Surrogate-model predictions

When BaZnF4(110) on top of MgO(100) is calculated with surrogate r2SCAN+rVV10, the work of separation per unit area is 0.85 J/m².
We ran surrogate r2SCAN+rVV10 on LiAlSi(100) on top of CsBr(110) and found that its work of separation per unit area is 0.52 J/m².
When P42/mnm CrO2(100) on I-4 Ni3P(100) is calculated with surrogate r2SCAN+rVV10, the work of separation per unit area is 2.24 J/m².
We ran surrogate r2SCAN+rVV10 on BaSiF6(11-20) on top of In4Sn3O12(001) and found that its work of separation per unit area is 0.41 J/m².
We ran surrogate r2SCAN+rVV10 on Ca(100) on top of BaCO3(101) (remark: this method failed a lab check: work of separation) and found that its work of separation per unit area is 0.69 J/m².
We ran surrogate r2SCAN+rVV10 on I4/mmm In(101) on P63/mmc K3Sb(10-10) (remark: this method failed a lab check: work of separation) and found that its work of separation per unit area is 0.7 J/m².
When Cu3Sn(100) on top of InN(10-10) is calculated with surrogate r2SCAN+rVV10 (remark: this method failed a lab check: work of separation), the work of separation per unit area is 1.74 J/m².
We ran surrogate r2SCAN+rVV10 on Mo3Al2C(100) on top of HfC(100) and found that its work of separation per unit area is 3.43 J/m².
When Cu2MgSiSe4(110) on top of HgCdO2(100) is calculated with surrogate r2SCAN+rVV10, the work of separation per unit area is 0.76 J/m².
When SrRuO3(100) on top of CaF2(110) is calculated with surrogate r2SCAN+rVV10 (remark: this method failed a lab check: work of separation), the work of separation per unit area is 1.22 J/m².
We ran surrogate r2SCAN+rVV10 on Fd-3m LaNi2(111) on Im-3m K(110) and found that its work of separation per unit area is 0.5 J/m².
We ran surrogate r2SCAN+rVV10 on FeP2(001) on top of FeSe2(010) and found that its work of separation per unit area is 1.8 J/m².